Estimates for ideal, clean interfaces

Formula  Method  Remark  Work of separation [J/m²]
P4/mbm Mo3B2(110) on P42/mnm RuO2(100)  ML-r²SCAN+rVV10  -  4.39
orthorhombic Pd7Se4 (100)/tetragonal MnPd (101)  ML-r²SCAN+rVV10  -  2.75
hexagonal Zr5Al3C (10-11)/orthorhombic PtSi (101)  ML-r²SCAN+rVV10  -  3.55
interface between Au (111) and Pb-terminated tetragonal perovskite-structured PbTiO3 (100)  ML-r²SCAN+rVV10  this method failed a lab check: a work of adhesion's change between two substrates  0.73
cubic YPd3 (111)/hexagonal Ti (0001)  ML-r²SCAN+rVV10  -  4.14
Imm2 Cu2GeTe3(010) on Fm-3m Fe3Al(100)  ML-r²SCAN+rVV10  -  2.03
Sr(111) on YB-ended YB2(11−21) (aluminium diboride structure)  ML-r²SCAN+rVV10  this method has passed no lab check, and failed one on pairs that react  1.64
R-3m Y2C(10-14) on Pnma BaCu2Se2(001)  ML-r²SCAN+rVV10  this method failed a lab check: work of separation  2.47